Learned estimates of DFT results.

SrBe6N8 in Imm2, P on N's site / ML-HSE06 (remark: further charges may be stable) / charge-state transition level (+1/0) referenced to the VBM: 0.7 eV
tetragonal AgIn$_{5}$Se$_{8}$ in P-42m, barium at the silver position (Ba$_{Ag}$) / ML-r²SCAN+rVV10 with HSE06 band edges (remark: further charges may be stable) / charge-state transition level (+1/0) referenced to the VBM: 1.2 eV
tetragonal SrCaO$_{2}$ in I4$_{1}$/amd, gadolinium at the calcium position (Gd$_{Ca}$) / ML-r²SCAN with HSE06 band edges (remark: further charges may be stable; 4f levels left out) / charge-state transition level (+1/0) referenced to the VBM: 5.0 eV
monoclinic CrS$_{3}$ in P2$_{1}$/c, phosphorus at the sulfur position (P$_{S}$) / ML-r²SCAN+rVV10 with HSE06 band edges (remark: further charges may be stable) / charge-state transition level (+1/0) referenced to the VBM: 0.4 eV
hexagonal WMoSeS$_{3}$ in P-6m2, sulfur on the tungsten site (S$_{W}$) / ML-HSE06 (remark: further charges may be stable) / charge-state transition level (+1/0) referenced to the VBM: 0.2 eV
orthorhombic WMoS$_{4}$ in Cmm2, rhenium at the molybdenum position (Re$_{Mo}$) / ML-r²SCAN+rVV10 with HSE06 band edges (remark: further charges may be stable) / charge-state transition level (+1/0) referenced to the VBM: 1.1 eV
rhombohedral CsHoS$_{2}$ in R-3m, chlorine at the sulfur position (Cl$_{S}$) / ML-r²SCAN+rVV10 with HSE06 band edges (remark: further charges may be stable; 4f levels left out) / charge-state transition level (+1/0) referenced to the VBM: 3.0 eV
trigonal Ba$_{3}$ZnNb$_{2}$O$_{9}$ in P-3m1, hydrogen interstitial (H$_{i}$) / ML-HSE06 (remark: further charges may be stable) / charge-state transition level (+1/0) referenced to the VBM: 4.0 eV
trigonal BAsO$_{4}$ in P3$_{1}$21, nitrogen at the oxygen position (N$_{O}$) / ML-r²SCAN with HSE06 band edges (remark: further charges may be stable) / charge-state transition level (+1/0) referenced to the VBM: 1.3 eV
rhombohedral IrF$_{3}$ in R-3c, hydrogen interstitial (H$_{i}$) / ML-HSE06 (remark: further charges may be stable) / charge-state transition level (+1/0) referenced to the VBM: 1.5 eV
triclinic RuP$_{3}$ in P-1, selenium at the phosphorus position (Se$_{P}$) / ML-HSE06 (remark: further charges may be stable) / charge-state transition level (+1/0) referenced to the VBM: 1.8 eV
orthorhombic SnGe$_{3}$O$_{8}$ in Immm, indium at the tin position (In$_{Sn}$) / ML-r²SCAN with HSE06 band edges (remark: further charges may be stable) / charge-state transition level (+1/0) referenced to the VBM: 0.2 eV
orthorhombic Ag$_{2}$O$_{3}$ in Fdd2, nitrogen at the oxygen position (N$_{O}$) / ML-HSE06 (remark: further charges may be stable) / charge-state transition level (+1/0) referenced to the VBM: 0.7 eV
CuInO2 in P63/mmc, interstitial H / ML-r²SCAN with HSE06 band edges (remark: further charges may be stable) / charge-state transition level (+1/0) referenced to the VBM: 1.0 eV
triclinic NaPrS$_{2}$ in P1, interstitial sodium (Na$_{i}$) / ML-r²SCAN+rVV10 with HSE06 band edges (remark: further charges may be stable; 4f levels left out) / charge-state transition level (+1/0) referenced to the VBM: 2.8 eV
Bi2Te3 in C2/m, Al on Bi's site / ML-DD-RSH-CAM (remark: further charges may be stable) / charge-state transition level (+1/0) referenced to the VBM: 0.0 eV
orthorhombic Tm$_{2}$ZrO$_{5}$ in Cmcm, interstitial thulium (Tm$_{i}$) / ML-r²SCAN with HSE06 band edges (remark: further charges may be stable; 4f levels left out) / charge-state transition level (+1/0) referenced to the VBM: 5.3 eV
Zn2SnO4 in Imma, Al on Zn's site / ML-HSE06 (remark: further charges may be stable) / charge-state transition level (+1/0) referenced to the VBM: 2.8 eV
Ba2GaNbO6 in Fm-3m, La on Ba's site / ML-HSE06 (remark: further charges may be stable) / charge-state transition level (+1/0) referenced to the VBM: 4.2 eV
monoclinic Ba$_{2}$CaGa$_{2}$P$_{4}$ in C2/m, gallium on the calcium site (Ga$_{Ca}$) / ML-HSE06 (remark: further charges may be stable) / charge-state transition level (+1/0) referenced to the VBM: 0.8 eV
orthorhombic Mg$_{2}$InSbN$_{4}$ in Pmn2$_{1}$, promethium at the indium position (Pm$_{In}$) / ML-r²SCAN with HSE06 band edges (remark: further charges may be stable; 4f levels left out) / charge-state transition level (+1/0) referenced to the VBM: 0.1 eV
orthorhombic CaFe$_{2}$O$_{4}$ in Cmcm, calcium on the iron site (Ca$_{Fe}$) / ML-HSE06 (remark: further charges may be stable) / charge-state transition level (+1/0) referenced to the VBM: 0.2 eV
triclinic BaBi$_{2}$Ga$_{4}$O$_{10}$ in P1, tellurium at the bismuth position (Te$_{Bi}$) / ML-r²SCAN with HSE06 band edges (remark: further charges may be stable) / charge-state transition level (+1/0) referenced to the VBM: 3.2 eV
cubic Pa$_{3}$Rh$_{3}$Sb$_{4}$ in I-43d, sulfur at the antimony position (S$_{Sb}$) / ML-DD-RSH-CAM (remark: further charges may be stable) / charge-state transition level (+1/0) referenced to the VBM: 0.5 eV
cubic LuMo$_{7}$Se$_{8}$Cl$_{8}$ in F-43m, silicon at the selenium position (Si$_{Se}$) / ML-r²SCAN+rVV10 with HSE06 band edges (remark: further charges may be stable) / charge-state transition level (+1/0) referenced to the VBM: 0.5 eV
monoclinic Sc$_{3}$Ga$_{5}$O$_{12}$ in Cm, nitrogen at the oxygen position (N$_{O}$) / ML-r²SCAN with HSE06 band edges (remark: further charges may be stable) / charge-state transition level (+1/0) referenced to the VBM: 1.3 eV
hexagonal La$_{3}$CuGeSe$_{7}$ in P6$_{3}$, zirconium at the lanthanum position (Zr$_{La}$) / ML-HSE06 (remark: further charges may be stable) / charge-state transition level (+1/0) referenced to the VBM: 1.7 eV
rhombohedral Sn$_{3}$ZrS$_{8}$ in R-3m, fluorine at the sulfur position (F$_{S}$) / ML-HSE06 (remark: further charges may be stable) / charge-state transition level (+1/0) referenced to the VBM: 1.7 eV
monoclinic Cs$_{2}$MgSnS$_{4}$ in C2, interstitial magnesium (Mg$_{i}$) / ML-r²SCAN with HSE06 band edges (remark: further charges may be stable) / charge-state transition level (+1/0) referenced to the VBM: 2.4 eV
tetragonal Pr$_{2}$Zr$_{3}$Se$_{6}$O$_{21}$ in I4$_{1}$/amd, hydrogen interstitial (H$_{i}$) / ML-r²SCAN with HSE06 band edges (remark: further charges may be stable; 4f levels left out) / charge-state transition level (+1/0) referenced to the VBM: 2.9 eV
cubic C$_{3}$N$_{4}$ in Fd-3m, nitrogen on the carbon site (N$_{C}$) / ML-DD-RSH-CAM (remark: further charges may be stable) / charge-state transition level (+1/0) referenced to the VBM: 3.9 eV
tetragonal Be$_{2}$Cd$_{3}$Se$_{5}$ in I-4m2, indium at the cadmium position (In$_{Cd}$) / ML-r²SCAN+rVV10 with HSE06 band edges (remark: further charges may be stable) / charge-state transition level (+1/0) referenced to the VBM: 2.2 eV